# Values estimated by a neural network for possibly hypothetical materials

We ran ML-r2SCAN+rVV10 with HSE06 band edges on a S-on-Hf antisite in monoclinic TlAlMgHfS4 (C2, no. 5) (at the chemical potential limit most favorable to the defect) (remark: further charges may be stable) and found that its formation energy (E_F = E_g/2) is 2.5 eV.

When Rh3Bi2As2 (P21/c) is calculated with ML-r2SCAN+rVV10, the bulk modulus B is 120 GPa.

We ran ML-DFT (r2SCAN) on hexagonal Ti4Sc2Ca6O17 (P63/mmc, no. 194) and found that its effective hole mass is 1.8 m0.

When a CuPd (110)/HfN (001) (rock salt type) stack is calculated with ML-r2SCAN+rVV10 (remark: this method failed a lab check), the work of separation (WoS) is 3.4 J/m^2.